Surrogate-model predictions (not calculations):

According to ML-DFT (r2SCAN), La₂Au₇GaSi₃ [P2₁/m, no. 11] has an absorption of a small sphere in water (700 to 1350 nm) of 5.95 μm²/μm³.
According to ML-DFT (r2SCAN), V2Fe15CuSb20 [Cmcm] has a spin polarisation of current of 26 %.
At the ML-DFT (r2SCAN) level, NaNb₃S₈ [Ibam, no. 72] shows a strongest infrared line's intensity of 1126 km/mol.
According to ML-r2SCAN+rVV10 and r2SCAN, CeHfWSe₃S₄ [P-1, no. 2] has a highest polar longitudinal frequency of 395 cm-1.